Machine-learning estimates, not calculations

Sn_Hf–S_O in hafnia [Pca21] was studied in estimated HSE06 (remark: shallow levels aren't counted), where its transition level below conduction band (-2/-3) equals 0.18 eV.